Approximate values from a learned model for real and hypothetical materials (not first-principles results)

Calculations on the (11-20) surface of LiTi2Ir3 (P-3m1) with an ML model of the study of adsorption in HSE06+D4 (starting from r2SCAN's structures) yield a H* adsorption energy ΔE<sub>ads</sub> (hybrid DFT, HSE06+D4) of -1.35 eV.

Calculations on amorphous Hf92Mo8 oxide with ML-r2SCAN+rVV10 (remark: a learned potential made the glass) yield a ΔE<sub>f</sub> of -3.58 eV/atom.

With ML-DFT (r2SCAN), we obtain for tetragonal Pd<sub>2</sub>YCa (No. 123) a plasma frequency of 5.72 eV.

Calculations on a scandium-for-hydrogen substitution in triclinic C<sub>6</sub>H<sub>11</sub>Cl<sub>5</sub>OZr (No. 2) with an ML model of the study of a defect (r2SCAN+rVV10, against HSE06's band edges) (remark: further charges may be stable) yield a defect formation energy E<sub>f</sub> (E<sub>F</sub> at midgap, most favorable chemical potentials) of 3.48 eV.

Calculations on the interface of In<sub>0.25</sub>Al<sub>0.125</sub>Ga<sub>0.625</sub>N with Al<sub>0.6875</sub>In<sub>0.3125</sub>N on a (0001) In<sub>0.125</sub>Ga<sub>0.875</sub>N substrate with ML-HSE06 + spin-orbit coupling (remark: this method failed a lab check) yield a barrier height for electrons going from In<sub>0.25</sub>Al<sub>0.125</sub>Ga<sub>0.625</sub>N to In<sub>0.3125</sub>Al<sub>0.6875</sub>N of 0.35 eV.

With ML-r2SCAN, without spin-orbit coupling, over all directions, we obtain for rhombohedral CuBa<sub>2</sub>Ge<sub>2</sub>O<sub>7</sub> (No. 148) an electron band mass of 16.0 m0.

Calculations on the (0001) surface plane of trigonal Cu<sub>6</sub>Mg<sub>2</sub>Sb (No. 164) with ML-DFT (r2SCAN) yield a work function φ of 4.27 eV.

With ML-DFT (r2SCAN), we obtain for the (1 0 3) surface plane of tetragonal Y<sub>2</sub>BaO<sub>2</sub> (No. 139) a work function φ of 2.67 eV.

With ML-DFT (r2SCAN), we obtain for hexagonal BaLaO<sub>4</sub>B (No. 174) a ΔH<sub>f</sub> of -3.26 eV/atom.

With ML-r2SCAN+rVV10, we obtain for the RuO<sub>2</sub>(110) (rutile type)–Bi(0001) interface (remark: this method failed a lab check) an interfacial cleavage energy of 1.13 J/m^2.

With ML-r2SCAN with HSE06 band edges, we obtain for Yb on Ge(001) (remark: this method failed a lab check) an electron barrier height of 0.17 eV.

With ML-r2SCAN+rVV10, we obtain for rhombohedral Sn<sub>15</sub>NiSe<sub>16</sub> (No. 160) an elastic shear modulus of 18.8 GPa.